Output of a DFT surrogate for real and hypothetical materials (not first-principles results).

compound & symmetry & system & functional & remark & result \\
\hline
bcc Ca & - & chromium dissolved at low concentration & ML-r²SCAN & - & solution energy referenced to the solute's elemental chemical potential 1.0 eV \\
amorphous Si0.7Zr0.3O1.45N0.36 on InP & - & - & ML-r2SCAN with hybrid band edges & a learned potential made the glass; this method failed a lab check & conduction band offset (CBO, Si$_{0.7}$Zr$_{0.3}$O$_{1.45}$N$_{0.36}$ minus InP) 3.1 eV \\
Ba$_{8}$SiSn$_{3}$Te$_{16}$(10$\bar{1}$) & P2$_{1}$, no. 4 & - & ML-r²SCAN & - & IP 4.3 eV \\
Ge$_{3}$Se$_{2}$S & P3m1, no. 156 & - & ML-HSE06 with spin-orbit coupling & - & predicted energy gap 0.6 eV \\
CoSi$_{2}$Ni(401) & C2/m, no. 12 & - & ML-r²SCAN & - & work function 4.7 eV \\
TiAu$_{2}$Cr & F$\bar{4}$3m, no. 216 & - & ML-r²SCAN & - & Drude plasma frequency 3.9 eV \\
Cd$_{3}$In$_{2}$Si$_{3}$O$_{12}$ & Ia$\bar{3}$d, no. 230 & - & ML-HSE & - & predicted energy gap 4.1 eV \\
Zn$_{0.4375}$Cd$_{0.125}$Mg$_{0.4375}$S$_{0.6875}$Te$_{0.3125}$/Hg$_{0.25}$Mg$_{0.75}$Se interface on Hg$_{0.25}$Mg$_{0.75}$Se(001) & - & - & ML-HSE06+SOC & this method failed a lab check & conduction band lineup (Hg$_{0.25}$Mg$_{0.75}$Se measured from Zn$_{0.4375}$Cd$_{0.125}$Mg$_{0.4375}$S$_{0.6875}$Te$_{0.3125}$) -0.6 eV \\
Cd deposited on GaN(10$\bar{1}$0) & - & - & ML-r2SCAN with HSE06 band edges & this method failed a lab check & n-SBH 1.2 eV \\
Zn2TeSe & P3 & - & ML-r2SCAN+rVV10 & - & predicted energy gap 1.6 eV \\
melilite-type Ba$_{2}$ZnGe$_{2}$O$_{7}$ & - & point defect N$_{O}$ & ML-DD-RSH-CAM & further charges may be stable & (0/−1) CTL above the VBM 3.9 eV \\
rhombohedral BaTiF$_{6}$(01$\bar{1}$2)/rhombohedral LiNbO$_{3}$(11$\bar{2}$0) junction & - & - & ML-r2SCAN+rVV10 & this method failed a lab check & work of separation 1.1 J/m^2 \\